Machine-learning estimates, not calculations

orthorhombic PtGe2 (110)/fcc Pb (111) interface
functional: ML-estimated r2SCAN+rVV10
work of separation W_sep: 1.1 J m-2